ML-r2SCAN+rVV10 predicts that a pair of Sc_Tl and Tl_Sc antisite defects in Tl5ScS4 (C2/m, monoclinic) (charge: 0) has a defect formation energy E_form of a closely spaced antisite pair of 1.57 eV.

ML-r2SCAN gives a pair of Hf_Ru and Ru_Hf antisite defects in HfRuS4 (P21/c, monoclinic) (charge: 0) a defect formation energy E_form of a closely spaced antisite pair of 0.41 eV.

ML-r2SCAN gives a pair of Al_Ti and Ti_Al antisite defects in AlTi4As3 (P63/mmc, hexagonal) (charge: 0) a defect formation energy E_form of a closely spaced antisite pair of 2.14 eV.

ML-r2SCAN predicts that a pair of Ta_C and C_Ta antisite defects in HfTaCP (P-6m2, hexagonal) (charge: 0) has a defect formation energy E_form of a closely spaced antisite pair of 10.38 eV.

ML-r2SCAN gives H and Ta on each other's sites in Ta6HC4 (Cmcm) (charge: 0) a defect formation energy E_form of a closely spaced antisite pair of 5.76 eV.

ML-r2SCAN predicts that a pair of Ga_C and C_Ga antisite defects in Ta7Ga2Re6C9 (P-31m, trigonal) (charge: 0) has a defect formation energy E_form of a closely spaced antisite pair of 3.63 eV.

ML-r2SCAN predicts that a pair of Ca_Pt and Pt_Ca antisite defects in Ca8Mg2Pt (C2/m, monoclinic) (charge: 0) has a defect formation energy E_form of a closely spaced antisite pair of 1.51 eV.

ML-r2SCAN predicts that a pair of Al_Sc and Sc_Al antisite defects in Sc3Al (P63/mmc, hexagonal) (charge: 0) has a defect formation energy E_form of a closely spaced antisite pair of 1.41 eV.

ML-r2SCAN gives a pair of P_Ga and Ga_P antisite defects in Zr3P4Ga4 (Immm, orthorhombic) (charge: 0) a defect formation energy E_form of a closely spaced antisite pair of 0.92 eV.

ML-r2SCAN+rVV10 predicts that a pair of As_Y and Y_As antisite defects in Y4GeAs2 (I-42d, tetragonal) (charge: 0) has a defect formation energy E_form of a closely spaced antisite pair of 5.20 eV.

ML-r2SCAN gives Rh and Zn on each other's sites in La6Rh13Zn4 (Im-3m) (charge: 0) a defect formation energy E_form of a closely spaced antisite pair of 0.85 eV.

ML-r2SCAN predicts that a pair of Be_Al and Al_Be antisite defects in BeGa2Al2O7 (P21, monoclinic) (charge: 0) has a defect formation energy E_form of a closely spaced antisite pair of 0.61 eV.

ML-r2SCAN gives a pair of Rb_Ge and Ge_Rb antisite defects in Rb2MgCuGe3SO8 (P-1, triclinic) (charge: 0) a defect formation energy E_form of a closely spaced antisite pair of 4.64 eV.

ML-r2SCAN predicts that Ca and Ni on each other's sites in Ca2Ni (Cmcm) (charge: 0) has a defect formation energy E_form of a closely spaced antisite pair of 2.14 eV.

ML-r2SCAN+rVV10 predicts that Sn and S on each other's sites in Ho3CuSnS7 (P63) (charge: 0) has a defect formation energy E_form of a closely spaced antisite pair of 4.53 eV.

ML-r2SCAN predicts that a pair of B_Sc and Sc_B antisite defects in Sc2MgB6 (R-3m, rhombohedral) (charge: 0) has a defect formation energy E_form of a closely spaced antisite pair of 8.39 eV.